Estimates, from a fitted model

For each compound: ML-estimated band gap energy [eV]; ML-estimated bulk modulus [GPa]
Ag₆AsSe₅Br: 1.04 41
K0.6Cu1.4CdMoS4: 1.69 39
Mn₀.₆Ti₀.₄O₂: 1.41 180
Eu₀.₉₇Sr₀.₀₃Ag₀.₉₅BrF: 2.34 44
S₀.₉₆Cr₀.₀₄F₆ [Im3̄m]: 6.23 5.4
YCdAsO: 1.71 90
GeS₂O₆: 5.79 20
Ru₀.₉₂Os₀.₀₈Se₂: 0.86 160
AgAs₂S₆Sc: 1.72 33
La₂AsNiO₆: 2.69 150
CeCsS₃: 2.26 37
WSe₅.₉O₀.₁ICl₆ [P1̄]: 1.57 13
NiO₀.₆F₀.₄ [R3̄m]: 3.60 160
Cl₃CsRu: 1.75 19
Al₀.₁Ga₀.₉N: 3.55 200
SrCa₀.₉₇Zn₀.₀₃SiS₄: 3.90 45
CuI₂: 1.48 18
Ag₅GaS₄: 1.55 54
ZnGe0.2Si0.8O3: 5.46 110
GaAs₀.₉₇P₀.₀₃: 1.44 74
In0.02Ga0.98N [F-43m]: 3.10 190
Pb2CI5: 2.07 15
La₀.₉₈FeO₂.₄N₀.₆: 1.43 130
InSb₀.₉₇Bi₀.₀₃: 0.17 47
Rb₃Bi₁.₂Sb₀.₈Cl₉: 2.71 17
KLi₂BS₃: 3.89 19
SrAg₂SnS₄ [I222]: 1.63 40
Bi₂NiO₄: 2.48 66
ordered CuTe₀.₅S₁.₅: 1.32 51
K₀.₁Na₃.₉SnTe₄: 1.49 16
SiSSe: 2.61 15
EuNa5O12Ti4: 3.07 100